Estimates, from a fitted model

Columns: ML-estimated forbidden gap [electron-volts]; ML-estimated Debye temperature Θ_D [kelvins]; ML-estimated heat of formation [eV atom⁻¹]; ML-estimated T_m [K]
KLaSe₀.₂S₁.₈ is 3.50 265 -2.15 1658
Tb4Ti(SO)4 (space group C2/m) is 0.93 335 -3.03 1912
Ru₀.₃Os₀.₇S₂ is 1.70 453 -0.56 1850
Rb9Sr2ZnGa3P8 is 1.40 207 -0.66 1103
InSb0.05As0.95 is 0.36 243 -0.28 1106
Ta₀.₅Hf₀.₅N₀.₈₈O₁.₁₂ is 2.12 454 -2.48 2123
Te0.75S0.25O2 is 3.77 257 -1.20 860
EuMg3In2GeSe9 is 2.07 208 -1.13 1218
K₂.₈₈Li₀.₁₂HoV₂O₈ is 3.62 342 -2.74 1495
BiCuOS₀.₁Se₀.₉ is 0.82 247 -0.73 1205
Nb₂Cs₃AsS₁₁ is 2.01 182 -0.95 942
Li₂BaSiSe₄ is 3.21 232 -1.43 1306
TbSr₂SbO₆ is 4.02 457 -3.02 2431
Zn₀.₅S₀.₅₅Al₀.₄₅P₀.₅ is 2.71 399 -0.92 1815
MgNa₄Se₅.₉Si₂Te₀.₁ is 2.88 226 -1.13 1028
GaAs₀.₃₈Sb₀.₆₂ (space group F-43m) is 0.69 293 -0.28 1071
Cs2Sn(GeSe3)2 is 1.91 142 -0.76 892
MnGeSe₄Ag₂ is 1.53 182 -0.39 1013
Cs3Nd2Bi3Te9 is 0.72 146 -0.96 1208
Nd₆S₄ClN₃ (space group Pnma) is 2.07 277 -2.17 1819
CrCsS₂ is 1.65 249 -1.15 1429
Cs₂TeAs₂ (space group Cmc2₁) is 1.35 125 -0.73 921
Cu₅.₇₆Pb₀.₂₄Ge₆O₂₄H₁₂ is 3.55 423 -1.36 1000
Na2.03Ge0.66Zn1.04S0.05Sn0.31Se3.95 is 2.16 202 -0.87 975
AlFeSe₂ is 1.76 229 -0.75 1440
Cu₀.₉₅Co₀.₀₅BiSe₂Br is 0.86 159 -0.42 812
AgHg₁.₆Be₀.₄AlSe₄ is 1.35 183 -0.52 1139
Ag₃SBr₀.₃₁F₀.₆₉ is 1.24 157 -0.42 907
Nd2AlCrO6 is 3.50 549 -3.41 2506
Rb4Cu3Bi9S17 is 0.66 202 -0.57 1023
CdBiS2I is 1.75 173 -0.54 1004
Bi₀.₀₈Gd₀.₉₂AgSe₂ is 1.36 197 -1.26 1425